Q: What does ML-r2SCAN give for BaAg6Co6 [Immm]?
A: The 400–700 nm absorption cross section per volume of a sphere in water in the small-particle limit is 19.4 μm²/μm³.

Task: estimate the ML-r2SCAN result for Mo5Zr [P-62m].
Answer: 400–700 nm absorption cross section per volume of a sphere in water in the small-particle limit 9.4 μm²/μm³

Task: estimate the ML-r2SCAN result for La5YDy6 [Immm].
Answer: 400–700 nm absorption cross section per volume of a sphere in water in the small-particle limit 18.2 μm²/μm³

Task: estimate the ML-r2SCAN result for Sm3Mg2Au [Cmmm].
Answer: 400–700 nm absorption cross section per volume of a sphere in water in the small-particle limit 20.4 μm²/μm³

Q: What does ML-r2SCAN give for La$_2$ScCu$_3$ [P6$_3$/mmc, No. 194]?
A: The 400–700 nm absorption cross section per volume of a sphere in water in the small-particle limit is 20.4 μm²/μm³.

Task: estimate the ML-r2SCAN result for CrCoCu2 [I-4m2].
Answer: 400–700 nm absorption cross section per volume of a sphere in water in the small-particle limit 12.4 μm²/μm³

Q: What does ML-r2SCAN give for TiAl$_{14}$ [P4$_2$/mnm, No. 136]?
A: The 400–700 nm absorption cross section per volume of a sphere in water in the small-particle limit is 5.17 μm²/μm³.

Q: What does ML-r2SCAN give for Y3TaIn3Pd9 [P4/mmm]?
A: The 400–700 nm absorption cross section per volume of a sphere in water in the small-particle limit is 19.5 μm²/μm³.

Q: What does ML-r2SCAN give for HfCoIrGa [F$\bar{4}$3m, No. 216]?
A: The 400–700 nm absorption cross section per volume of a sphere in water in the small-particle limit is 8.29 μm²/μm³.

Q: What does ML-r2SCAN give for Al$_6$IrFe [Pm$\bar{3}$, No. 200]?
A: The 400–700 nm absorption cross section per volume of a sphere in water in the small-particle limit is 10.6 μm²/μm³.

Task: estimate the ML-r2SCAN result for Sr$_2$MgNi$_7$ [P$\bar{4}$m2, No. 115].
Answer: 400–700 nm absorption cross section per volume of a sphere in water in the small-particle limit 20.6 μm²/μm³

Q: What does ML-r2SCAN give for Y$_6$Zr$_3$NiPd$_4$Pt$_{15}$ [P$\bar{3}$m1, No. 164]?
A: The 400–700 nm absorption cross section per volume of a sphere in water in the small-particle limit is 13.0 μm²/μm³.